Surrogate-model predictions

When the tetragonal dizirconium silicide (001)/orthorhombic AuSn<sub>4</sub>(010) interface is calculated with estimated r2SCAN+rVV10, the interfacial work of separation is 3.02 J/m².
We ran estimated r2SCAN+rVV10 on the cubic hafnium carbide (100)/Nowotny–Juza lithium zinc nitride (110) interface (remark: this method failed a lab check: work of separation) and found that its interfacial work of separation is 2.54 J/m².